Neural-network predictions for real and hypothetical materials (not calculations).

monoclinic K2Ga2PdO6 in C2/m; ML-HSE06; predicted bandgap: 3.79 eV
orthorhombic TbB3O6 in Pbcn, neutral boron vacancy (V_B), B-rich; ML-r2SCAN; formation energy: 9.57 eV
amorphous 45.5SiO2-16.2Al2O3-13.6B2O3-24.7GeO2 (mol%); ML-r2SCAN (remark: a learned potential made the glass); total dielectric constant (electronic + ionic): 4.85
SrSe(100) (Fm-3m) on RbHoSe2(10-14) (R-3m); ML-r2SCAN+rVV10 (remark: this method failed a lab check); interfacial work of separation: 0.70 J/m²
tetragonal Cu3SbS4 in I-42m, copper vacancy migration, path: the easiest; ML-r2SCAN on a learned potential's paths; migration energy: 0.90 eV
monoclinic K2TcI4Cl2 in C2/m; ML-r2SCAN+rVV10; formation energy per atom: -1.16 eV/atom
tetragonal NaSm5S8 in I-4; ML-r2SCAN+rVV10; valence-band hole effective mass: 1.10 m0
ZrPt3 on GaN(0001); ML-r2SCAN with HSE06 band edges (remark: this method failed a lab check); n-type barrier height: 1.32 eV
tetragonal CaSc2Te4 in I-42d; ML-HSE06; predicted bandgap: 1.30 eV
orthorhombic Na2FeO4 in Cmcm; ML-r2SCAN+U and PBEsol+U; ε(0): 7.8
Au(111) on Ta2O5(100) (B-type pentoxide structure); ML-r2SCAN+rVV10 with HSE06 band edges; n-type barrier height: 0.85 eV
monoclinic ZnBe2Se3 in Cc, substitutional rhodium on the zinc site (Rh_Zn), in the growth that favours it most; ML-r2SCAN with HSE06 band edges (remark: further charges may be stable); formation energy for EF in the middle of the band gap: 1.73 eV